ML-DD-RSH-CAM predicts that a missing Se atom in BaCa₅S₈Sb₂Se in No. 13 (remark: further charges may be stable) has an E(1+/0) - E_VBM of 1.54 eV.
ML-HSE06 gives a N-on-S substitution in BRbS₃ in No. 14 (remark: further charges may be stable) an E(1+/0) - E_VBM of 0.55 eV.